Estimates for ideal, clean interfaces

At the estimated r2SCAN+rVV10 level, Fe(100) [Im-3m] deposited on PdHg(110) [P4/mmm] shows an ideal work of separation of 2.53 J m⁻².
At the estimated r2SCAN+rVV10 level, P21/c MoO2(100) on Fd-3m YPt2(111) shows an ideal work of separation of 2.85 J m⁻².
According to estimated r2SCAN+rVV10, P-6m2 MoP(10-10) on Fm-3m LaTe(100) has an ideal work of separation of 2.5 J m⁻².
According to estimated r2SCAN+rVV10, a RuAl(110) coating on ThO₂(110) (remark: this method failed a lab check: a work of adhesion's change between two substrates) has an ideal work of separation of 1.25 J m⁻².
According to estimated r2SCAN+rVV10, Li₃TaO₄(001) [C2/c] deposited on SnF₄(001) [I4/mmm] has an ideal work of separation of 0.41 J m⁻².
According to estimated r2SCAN+rVV10, NbN(100) [Fm-3m] deposited on LaZn₅(11-21) [P6/mmm] has an ideal work of separation of 1.72 J m⁻².
According to estimated r2SCAN+rVV10, Zr₅Ge₃(10-10) [P6₃/mcm] deposited on TiGa₃(001) [I4/mmm] has an ideal work of separation of 3.35 J m⁻².
At the estimated r2SCAN+rVV10 level, B₁₃C₂(0001) [R-3m] deposited on YPt₂(111) [Fd-3m] shows an ideal work of separation of 5.08 J m⁻².
At the estimated r2SCAN+rVV10 level, Pd₂Ge(10-10) [P-62m] deposited on Co₂MnSi(111) [Fm-3m] shows an ideal work of separation of 3.9 J m⁻².
At the estimated r2SCAN+rVV10 level, Fm-3m K2Te(110) on Pnma LaLuO3(100) shows an ideal work of separation of 0.89 J m⁻².
According to estimated r2SCAN+rVV10, F-43m NbRuSb(110) on F-43m GaP(110) has an ideal work of separation of 1.72 J m⁻².
According to estimated r2SCAN+rVV10, Pm-3m BaMoO3(100) on Im-3m K(100) has an ideal work of separation of 0.83 J m⁻².
At the estimated r2SCAN+rVV10 level, a Na(110) coating on KBr(110) (remark: this method failed a lab check: a work of adhesion's change between two substrates) shows an ideal work of separation of 0.22 J m⁻².
At the estimated r2SCAN+rVV10 level, MgS(100) [Fm-3m] deposited on CaS(100) [Fm-3m] shows an ideal work of separation of 0.36 J m⁻².
At the estimated r2SCAN+rVV10 level, CoGe(001) [C2/m] deposited on Li₃N(10-10) [P6/mmm] (remark: this method failed a lab check: work of separation) shows an ideal work of separation of 2.01 J m⁻².
At the estimated r2SCAN+rVV10 level, C2/c Cu6Sn5(001) on Pm-3m NdHg(100) shows an ideal work of separation of 2.59 J m⁻².
According to estimated r2SCAN+rVV10, Ni₃S₂(10-11) [R32] deposited on YPt₂(111) [Fd-3m] has an ideal work of separation of 2.6 J m⁻².
At the estimated r2SCAN+rVV10 level, MgH₂(110) [P4₂/mnm] deposited on B(10-11) [R-3m] shows an ideal work of separation of 2.67 J m⁻².
At the estimated r2SCAN+rVV10 level, TiC(100) [Fm-3m] deposited on Hf(0001) [P6₃/mmc] shows an ideal work of separation of 3.85 J m⁻².
At the estimated r2SCAN+rVV10 level, Pm-3m NdZn(110) on Pnnm In4Te3(010) (remark: this method failed a lab check: work of separation) shows an ideal work of separation of 1.07 J m⁻².
According to estimated r2SCAN+rVV10, Rh(100) [Fm-3m] deposited on SrPd₅(10-10) [P6/mmm] has an ideal work of separation of 3.64 J m⁻².
At the estimated r2SCAN+rVV10 level, I4/mmm CsAuCl3(001) on I41/a CaWO4(001) shows an ideal work of separation of 0.22 J m⁻².
At the estimated r2SCAN+rVV10 level, Cmcm TaB(001) on I4/mcm Hf2Ge(101) shows an ideal work of separation of 4.33 J m⁻².
According to estimated r2SCAN+rVV10, P42/mnm RuO2(101) on P63/mmc CaIn2P2(0001) (remark: this method failed a lab check: work of separation) has an ideal work of separation of 1.8 J m⁻².